Provenance: each value below was estimated by a machine-learned model emulating the named method, and none was calculated or measured. Some random noise has been added.

At the surrogate r2SCAN level, the separation energy per unit area (after relaxation, impurity kept on the side that minimizes the energy) for Bi(0001) on Sc-terminated ScB<sub>2</sub>(0001) (aluminium diboride structure) with 4.5 sulfur atoms per square nanometre trapped beneath the film (remark: not checked against measurements) is 0.01 J m⁻².
Within the surrogate r²SCAN+rVV10 approximation, the relaxed work of separation (cost per unit area of detaching the film, with the impurity on the more favourable face) for an interface holding sulfur at a dose of 1.2e15 cm^-2 between Cd(0001) and CoSi(110) (FeSi structure) (remark: this method has passed no lab check, and failed one on pairs that react) takes the value 0.95 J m⁻².
With surrogate r2SCAN, the relaxed film-substrate work of separation for the In(101)/Ni<sub>2</sub>Si(210) (Co2Si structure) boundary decorated with oxygen at a coverage of 1 ML (remark: not checked against measurements) is 1.03 J m⁻².
Modelling Na(110) on TiSi<sub>2</sub>(001) (C54 structure) with 5.1 atoms of fluorine per square nanometre where the two meet (remark: this method has passed no lab check, and failed one on pairs that react) with surrogate r²SCAN+rVV10, one finds that the impurity-modified work of separation is about 1.1 J m⁻².
Next is YOF(0001) (rhombohedral oxyfluoride structure) covered first with hydrogen impurities at 1.3e15 cm⁻² and then with Pd(001) (remark: this method failed a lab check: a work of adhesion's change between two substrates), where surrogate r²SCAN+rVV10 puts the work of separation after relaxation at 0.7 J m⁻².
The short answer is that the surrogate r²SCAN+rVV10 relaxed work of adhesion for In(101) deposited over 3/4 ML of boron on Ti-terminated Ti<sub>5</sub>Si<sub>3</sub>(0001) (Mn5Si3 structure) (remark: this method has passed no lab check, and failed one on pairs that react) is 1.8 J m⁻².
Our surrogate r2SCAN estimate of the relaxed interfacial work of separation for the Cu(111)/SrF<sub>2</sub>(110) (fluorite structure) interface after the addition of an amount of chlorine equivalent to 0.61 ML (remark: not checked against measurements) is 0.3 J m⁻².
Note on Ru(0001) on BaO-terminated BaZrO<sub>3</sub>(001) (cubic perovskite structure) with 1.2e15 atoms/cm² of boron where the two meet (remark: not checked against measurements): relaxed separation work (lower of the values for leaving the impurity on the film or on the substrate) with surrogate r2SCAN is 1.8 J m⁻².
The surrogate r²SCAN+rVV10 number for the relaxed separation work of the interface between Ru(0001) and PbO(001) (litharge structure) containing 8.4 silicon atoms per square nanometre (remark: this method failed a lab check: a work of adhesion's change between two substrates) is about 0.6 J m⁻².
Question: For the Cu(001)-on-Pd<sub>2</sub>Si(11-21) (Fe2P structure) interface carrying a sheet density of 2.8e14 fluorine atoms per cm² (remark: this method has passed no lab check, and failed one on pairs that react), what is the interfacial work of separation (both surfaces relaxed, impurity retained by the one that binds it more strongly) in surrogate r²SCAN+rVV10? Answer: 1.9 J m⁻².
Within the surrogate r2SCAN approximation, the relaxed separation work for an interface holding 0.95 ML of fluorine between W(110) and N-terminated TaN(11-21) (ε-TaN structure) (remark: not checked against measurements) takes the value 0.00 J m⁻².
